Machine-learning estimates, not calculations

According to surrogate r²SCAN+rVV10, the hexagonal LaGa2(0001)/antifluorite magnesium silicide (111) interface (remark: this method failed a lab check: work of separation) has a work of separation of 1.78 J/m².
At the surrogate r²SCAN+rVV10 level, the fcc aluminum(111)/L10 NbIr(101) interface shows a work of separation of 4.22 J/m².
According to surrogate r²SCAN+rVV10, the wolframite indium niobate (010)/tetragonal zinc gallium selenide (001) interface has a work of separation of 0.86 J/m².
At the surrogate r²SCAN+rVV10 level, Cu(001) on BaSO4(100) (baryte structure) (remark: this method failed a lab check: a work of adhesion's change between two substrates) shows a work of separation of 0.59 J/m².
At the surrogate r²SCAN+rVV10 level, the cubic calcium(100)/L12 trinickel silicide (100) interface shows a work of separation of 2.64 J/m².
According to surrogate r²SCAN+rVV10, the orthorhombic calcium chloride (110)/tetragonal palladium sulfide (101) interface has a work of separation of 0.59 J/m².
At the surrogate r²SCAN+rVV10 level, the orthorhombic germanium monosulfide (100)/defect chalcopyrite zinc aluminum telluride (100) interface shows a work of separation of 0.22 J/m².
According to surrogate r²SCAN+rVV10, the hcp thallium(0001)/tetragonal InGaSb2(100) [zincblende (110)] interface (remark: this method failed a lab check: work of separation) has a work of separation of 0.64 J/m².
At the surrogate r²SCAN+rVV10 level, the orthorhombic zirconium monosilicide (010)/cubic scandium antimonide (100) interface shows a work of separation of 1.27 J/m².
At the surrogate r²SCAN+rVV10 level, R-3 NaBiO3(0001) on P63/mmc LiNbO2(0001) shows a work of separation of 1.79 J/m².
At the surrogate r²SCAN+rVV10 level, the cubic TbHg(100)/cubic barium selenide (100) interface (remark: this method failed a lab check: work of separation) shows a work of separation of 0.89 J/m².
At the surrogate r²SCAN+rVV10 level, the hexagonal zirconium diboride (0001)/antifluorite lithium oxide (111) interface (remark: this method failed a lab check: work of separation) shows a work of separation of 1.39 J/m².
At the surrogate r²SCAN+rVV10 level, the cubic zirconium nitride (100)/tetragonal tin(IV) fluoride (001) interface (remark: this method failed a lab check: work of separation) shows a work of separation of 2.82 J/m².
According to surrogate r²SCAN+rVV10, the fcc copper(110)/bcc niobium(100) interface has a work of separation of 3.81 J/m².
At the surrogate r²SCAN+rVV10 level, the tetragonal TaMoN(001)/monoclinic tantalum oxynitride (100) interface (remark: this method failed a lab check: work of separation) shows a work of separation of 1.56 J/m².
According to surrogate r²SCAN+rVV10, the rhombohedral Zr3O(10-11)/marcasite-type copper diselenide (010) interface has a work of separation of 4.33 J/m².
According to surrogate r²SCAN+rVV10, the cubic FeNi3(100)/orthorhombic LaRh(010) interface has a work of separation of 2.83 J/m².
At the surrogate r²SCAN+rVV10 level, the hexagonal tungsten carbide (10-11)/hexagonal tungsten diboride (10-12) interface shows a work of separation of 4.71 J/m².
According to surrogate r²SCAN+rVV10, the cubic BaMoO3(110)/cubic germanium telluride (100) interface (remark: this method failed a lab check: work of separation) has a work of separation of 0.77 J/m².
According to surrogate r²SCAN+rVV10, the fcc silver(111)/tetragonal platinum(II) sulfide (112) interface (remark: this method failed a lab check: work of separation) has a work of separation of 1.65 J/m².
According to surrogate r²SCAN+rVV10, Immm Li2PdO2(011) on I4/mcm RbN3(101) has a work of separation of 0.41 J/m².
At the surrogate r²SCAN+rVV10 level, Pm-3m FeNi3(111) on P-6m2 NbN(10-10) shows a work of separation of 3.01 J/m².
According to surrogate r²SCAN+rVV10, Im-3m Cr(110) on C2/m TaAs2(20-1) has a work of separation of 3.37 J/m².
According to surrogate r²SCAN+rVV10, Im-3m V(110) on P-6m2 WC(10-11) has a work of separation of 5.41 J/m².
At the surrogate r²SCAN+rVV10 level, the tetragonal Sr2ZnN2(110)/orthorhombic AlInN2(110) [wurtzite (10-10)] interface shows a work of separation of 1.35 J/m².
According to surrogate r²SCAN+rVV10, the cubic HoTl(110)/monoclinic Lu2WO6(100) interface (remark: this method failed a lab check: work of separation) has a work of separation of 1.96 J/m².
According to surrogate r²SCAN+rVV10, the cubic MgAu(100)/α-V3S(110) interface has a work of separation of 2.45 J/m².
According to surrogate r²SCAN+rVV10, the cubic ScPt3(100)/trigonal MgAl2C2(0001) interface (remark: this method failed a lab check: work of separation) has a work of separation of 3.19 J/m².
According to surrogate r²SCAN+rVV10, the tetragonal MnGa(001)/CrB-type nickel monoboride (111) interface has a work of separation of 3.84 J/m².
According to surrogate r²SCAN+rVV10, iridium(111) in contact with rhodium silicide (001) (remark: this method has passed no lab check, and failed one on pairs that react) has a work of separation of 3.67 J/m².
According to surrogate r²SCAN+rVV10, the cubic sodium selenide (111)/cubic zinc selenide (111)A interface has a work of separation of 0.52 J/m².
According to surrogate r²SCAN+rVV10, the hexagonal molybdenum disulfide (0001)/hexagonal InGaO3(0001) interface has a work of separation of 0.28 J/m².